These calculated values have been blurred a little, so none is exact.

Our approximate r²SCAN estimate of the segregation energy per defect for the Cu Σ11(113) grain boundary with C at interstitial sites 1 and 3 (4-fold supercell) is about -1.1 eV.
Density functional theory with approximate r²SCAN (Ansatz, on a learned potential's structure, grain ang: 18, mesh ang: 32, relaxed ang: 12) puts the segregation energy per defect for a Σ19(331) boundary in rhodium with sulfur occupying interstitial position 1 at -1.31 eV.
The approximate r²SCAN (Ansatz, relaxing) segregation energy per defect for the Cu Σ5(210) GB with two C interstitials (sites 1 and 2) is about -1.6 eV.
For the segregation energy per defect for the S-decorated Ru (101̄4) grain boundary (interstitial site 2 + loose substitutional site), the approximate r²SCAN value is -1.9 eV.
In the approximate r²SCAN description of a Σ27(115) grain boundary in Rh with H in hole 2 and P for its tight atom, the segregation energy per defect is about -0.38 eV.
For a Σ5(310) Mo GB with C_Mo at the compressed site, the segregation energy per defect expected from approximate LDA (VASP, on a learned potential's structure, grain ang: 16, relaxed ang: 10) is -2.24 eV.
Approximate r²SCAN (Ansatz, on a learned potential's structure, mesh ang: 24, spin orbit: True) predicts the segregation energy per defect for a Σ9(114) grain boundary in W with its roomy atom taken out to be -3.6 eV.
The entry for a Σ11(113) iridium grain boundary containing interstitial nitrogen at position 1 in a 2-fold supercell records the approximate r²SCAN (VASP, on a learned potential's structure, cutoff ev: 450, mesh ang: 32) segregation energy per defect as about 0.26 eV.
